At the ML-DFT-HSE06 level, BaLi₃NbSO₈ in P1̄ shows an optical polarizability of 16.3 Å³ per formula unit. At the ML-DFT-HSE06 level, Sr₃Bi₃NbSi₂O₁₄ in P321 shows an optical polarizability of 42.5 Å³ per formula unit. According to ML-r2SCAN and r2SCAN+rVV10, NaPrSe₂ in R3̄m has an optical polarizability of 15.6 Å³ per formula unit. According to ML-DFT-HSE06, MgCd₂ZnSb₄ in Pc has an optical polarizability of 39.2 Å³ per formula unit. According to ML-r2SCAN and r2SCAN+rVV10, RaHgO2 in Pnma has an optical polarizability of 9.7 Å³ per formula unit. At the ML-DFT-HSE06 level, Na₃GaHfO₅ in Pna2₁ shows an optical polarizability of 12.0 Å³ per formula unit. According to ML-DFT-r2SCAN, K₂In₂GaBiSO₆ in P1̄ has an optical polarizability of 25.6 Å³ per formula unit. At the ML-DFT-r2SCAN level, Na₃ScBr₆ in P2₁/c shows an optical polarizability of 27.3 Å³ per formula unit. According to ML-r2SCAN and r2SCAN+rVV10, Ga₃CuSnSe₇ in P6₃ has an optical polarizability of 52.1 Å³ per formula unit. According to ML-DFT-HSE06, AgPSe3H6 in C2/m has an optical polarizability of 23.5 Å³ per formula unit. According to ML-DFT-r2SCAN, Bi₂ZnO₄ in P4/ncc has an optical polarizability of 15.4 Å³ per formula unit. At the ML-r2SCAN and HSE06 level, RbHgF₄ in I4/mcm shows an optical polarizability of 8.4 Å³ per formula unit.